At the ML-r²SCAN+rVV10 level, Bi1 Rb1 Si1 (No. 69) shows a theoretical density of 4.7 g/cm3.